Learned estimates of DFT results for known or invented materials (not first-principles results):

[ML-r²SCAN+U] SnCrO(NbO4) (C2/c): mh = 2.13 m_0
[ML-r²SCAN+rVV10] CsMg6ScCd2GeS12 (P21/m): mh = 1.60 m_0
[ML-r²SCAN+rVV10] Rb3Ba3NpHgSe8 (Pnma, No. 62): mh = 4.9 m_0
[ML-r²SCAN+rVV10] Rb2AgNbS4 (Fddd, No. 70): mh = 1.93 m_0
[ML-r²SCAN] LiBaIrF6 (P-31c, No. 163): mh = 22.9 m_0
[ML-r²SCAN+rVV10] RbCo2Br3 (Cmcm): mh = 4.5 m_0
[ML-r²SCAN+U] MgCo2F6 (R3, No. 146): mh = 33 m_0
[ML-r²SCAN+U] Gd3CuO6 (Cmmm): mh = 1.89 m_0
[ML-r²SCAN+rVV10] Br3Cl9O4F15 (P2/c): mh = 9.4 m_0
[ML-r²SCAN+rVV10] Ag2SiS3 (Cmc2_1, No. 36): mh = 1.30 m_0
[ML-r²SCAN] LiCu(SeO4)2 (P-1): mh = 5.1 m_0
[ML-r²SCAN+U] Ni2HfO4 (P2_1/c, No. 14): mh = 3.9 m_0
[ML-r²SCAN+rVV10] RbNi2Cl5 (C2, No. 5): mh = 4.8 m_0
[ML-r²SCAN+rVV10] CsTlB2Cl8 (Amm2): mh = 4.5 m_0
[ML-r²SCAN+rVV10] C13H8Br2ClN3O2 (P-1, No. 2): mh = 6.6 m_0
[ML-r²SCAN+U] Ga2O(BiO3) (Cm): mh = 2.03 m_0